Machine-learning estimates, not calculations

Fm3̄m BaSe(100)/I4/mmm SrO₂(001) by ML-r²SCAN+rVV10 -> work of separation 0.5 J/m²
Pm-3n V3Sn(100) on Pm-3m ScAl3(111) by ML-r²SCAN+rVV10 -> work of separation 2.8 J/m²
Cmcm Y₃Ge₄(001)/I4̄2d CuAlSe₂(110) by ML-r²SCAN+rVV10 (remark: this method failed a lab check: work of separation) -> work of separation 1.6 J/m²
P4/nmm Ta₂Se(001)/C2/m In₂Si₂O₇(110) by ML-r²SCAN+rVV10 (remark: this method failed a lab check: work of separation) -> work of separation 0.6 J/m²
P6₃/mmc Ti₂GaN(0001)/P6₃/mmc Os(0001) by ML-r²SCAN+rVV10 -> work of separation 5.8 J/m²
Pm3̄m LuPd(100)/C2/c LaNbO₄(110) by ML-r²SCAN+rVV10 (remark: this method failed a lab check: work of separation) -> work of separation 1.5 J/m²
I4̄ Ni₃P(110)/Pnnm OsP₂(101) by ML-r²SCAN+rVV10 (remark: this method failed a lab check: work of separation) -> work of separation 2.6 J/m²
I4/mmm In(001)/P6/mmm ZrB₂(101̄1) by ML-r²SCAN+rVV10 -> work of separation 1.9 J/m²